Estimated by a model fitted to DFT

| Compound | Space group | Case | Theory | Remark | Result |
|---|---|---|---|---|---|
| HfZrO4 | Pc | complex of substitutional calcium on the hafnium sublattice and tungsten in place of one hafnium atom, an ordered alloy | surrogate HSE06 | shallow levels aren't counted | ε(-2/-3) above the valence band maximum 5.01 eV |
| polar orthorhombic HfO2 | - | Mo_Hf-Co_i complex | ML-HSE06 | - | defect-pair binding energy for Mo_Hf(+1) + Co_i(+1) → Mo_Hf–Co_i(+2) 0.21 eV |
| bulk hexagonal BN | - | N substituting for B directly beside the Sr_B substitutional defect | ML-predicted HSE06 | shallow levels aren't counted | E(-1/-2) − E_VBM 5.11 eV |
| hexagonal GeO2 | - | N_O substitutional defect and S on the O sublattice side by side | ML-HSE06 | - | pair binding energy at total charge +2 1.79 eV |
| 3C-SiC | F-43m | B occupying one C site with Ga substituting for Si as its nearest neighbour | estimated HSE06 | - | binding energy associated with B_C(0) + Ga_Si(0) → B_C–Ga_Si(0) 1.21 eV |
| α-quartz SiO2 | - | nearest-neighbor pair of a Li atom at an interstitial site and an Y_Si substitution | estimated HSE06 | - | neutral binding energy 7.01 eV |
| beta-Ga2O3 | - | C_O-Se_O complex | estimated HSE06 | shallow levels aren't counted | thermodynamic +2/0 level above the valence band 2.19 eV |
| wurtzite GaN | - | nearest-neighbour configuration of Hf on the Ga sublattice and the Zn_Ga substitutional defect | surrogate HSE06 | - | reaction energy gain for Hf_Ga(+1) + Zn_Ga(-1) → Hf_Ga–Zn_Ga(0) 0.57 eV |
| α-Al2O3 | - | Li-on-Al substitution as a nearest neighbour of the Cl interstitial | surrogate HSE06 | shallow levels aren't counted | transition level above valence band (+2/+1) 0.44 eV |
| monoclinic ZrO2 | - | Ba on Zr's site next to Cl on O's site | surrogate HSE06 | - | binding energy in the neutral charge state 4.01 eV |